ML-HSE predicts that a substitutional nickel impurity at the zirconium site (Ni(Zr)) in Sr7ZrB6O18 [R-3] (remark: further charges may be stable) has a (0/-1) acceptor level above the valence band of 1.10 eV.

ML-r2SCAN+rVV10 with HSE06 band edges predicts that a substitutional potassium impurity at the barium site (K(Ba)) in Ag2BaGeSe4 [P3121] (remark: further charges may be stable) has a (0/-1) acceptor level above the valence band of 0.07 eV.

ML-r2SCAN with HSE06 band edges predicts that a substitutional arsenic impurity at the sulfur site (As(S)) in GaCdCuS3 [Cm] (remark: further charges may be stable) has a (0/-1) acceptor level above the valence band of 0.48 eV.

ML-DD-RSH-CAM gives a substitutional vanadium impurity at the strontium site in ordered Ba0.25Sr0.75F2 [Pm-3m] (remark: further charges may be stable) a (0/-1) acceptor level above the valence band of 9.34 eV.

ML-r2SCAN with HSE06 band edges predicts that a substitutional barium impurity at the phosphorus site (Ba(P)) in SnZnAsP [I212121] (remark: further charges may be stable) has a (0/-1) acceptor level above the valence band of 0.45 eV.

ML-HSE gives K on Ba's site in Ba2Mg3F10 [C2/m] (remark: further charges may be stable) a (0/-1) acceptor level above the valence band of 1.14 eV.

ML-r2SCAN with HSE06 band edges gives Si on N's site in C8H11NO7 [P-1] (remark: further charges may be stable) a (0/-1) acceptor level above the valence band of 2.91 eV.

ML-DD-RSH-CAM gives As on Se's site in WSe2 [P63/mmc] (remark: further charges may be stable) a (0/-1) acceptor level above the valence band of 0.09 eV.

ML-HSE predicts that a substitutional aluminum impurity at the tin site (Al(Sn)) in beta-NaFeO2-type SnMgN2 (remark: further charges may be stable) has a (0/-1) acceptor level above the valence band of 0.52 eV.

ML-r2SCAN+rVV10 with HSE06 band edges gives a substitutional nitrogen impurity at the sulfur site (N(S)) in GeS2 [P21/c] (remark: further charges may be stable) a (0/-1) acceptor level above the valence band of 1.37 eV.

ML-r2SCAN with HSE06 band edges predicts that a substitutional scandium impurity at the magnesium site (Sc(Mg)) in ordered Mg0.5Zn0.5S [Pmc21] (remark: further charges may be stable) has a (0/-1) acceptor level above the valence band of 3.82 eV.

ML-r2SCAN with HSE06 band edges gives a substitutional tungsten impurity at the tantalum site (W(Ta)) in TaLuO4 [I41/a] (remark: further charges may be stable) a (0/-1) acceptor level above the valence band of 4.66 eV.

ML-r2SCAN with HSE06 band edges gives Fe on N's site in AlO(NO3) [Pnma] (remark: further charges may be stable) a (0/-1) acceptor level above the valence band of 3.49 eV.

ML-r2SCAN with HSE06 band edges predicts that Co on Sc's site in Sr3Sc2O6 [I4/mmm] (remark: further charges may be stable) has a (0/-1) acceptor level above the valence band of 2.14 eV.

ML-HSE predicts that a substitutional tin impurity at the zinc site (Sn(Zn)) in ZnO [P63mc] (remark: further charges may be stable) has a (0/-1) acceptor level above the valence band of 3.06 eV.

ML-DD-RSH-CAM gives a substitutional aluminum impurity at the titanium site (Al(Ti)) in RuTiO4 [F-43m] (remark: further charges may be stable) a (0/-1) acceptor level above the valence band of 1.69 eV.

ML-r2SCAN with HSE06 band edges gives a substitutional cobalt impurity at the titanium site (Co(Ti)) in TiAs2O7 [C2/c] (remark: further charges may be stable) a (0/-1) acceptor level above the valence band of 1.90 eV.

ML-r2SCAN with HSE06 band edges predicts that a substitutional lithium impurity at the cadmium site (Li(Cd)) in ordered CdGe0.5Si0.5P2 [I-4] (remark: further charges may be stable) has a (0/-1) acceptor level above the valence band of 0.02 eV.

ML-r2SCAN+rVV10 with HSE06 band edges predicts that a substitutional tin impurity at the antimony site (Sn(Sb)) in CuSbS3 [R-3] (remark: further charges may be stable) has a (0/-1) acceptor level above the valence band of 0.16 eV.

ML-HSE predicts that a holmium vacancy (V(Ho)) in HoS2 [P-1] (remark: further charges may be stable; 4f levels left out) has a (0/-1) acceptor level above the valence band of 0.69 eV.

ML-r2SCAN with HSE06 band edges gives a rubidium vacancy (V(Rb)) in NpPaRbO6 [Imma] (remark: further charges may be stable) a (0/-1) acceptor level above the valence band of 0.94 eV.

ML-r2SCAN+rVV10 with HSE06 band edges gives a tin vacancy (V(Sn)) in SnSb2Te2S2 [P-1] (remark: further charges may be stable) a (0/-1) acceptor level above the valence band of 0.01 eV.

ML-r2SCAN with HSE06 band edges gives the oxygen self-interstitial (O(i)) in MoLuLaO5 [P4/m] (remark: further charges may be stable) a (0/-1) acceptor level above the valence band of 0.92 eV.

ML-r2SCAN+rVV10 with HSE06 band edges predicts that a substitutional rhenium impurity at the molybdenum site (Re(Mo)) in MoS2 [P63/mmc] (remark: further charges may be stable) has a (0/-1) acceptor level above the valence band of 1.41 eV.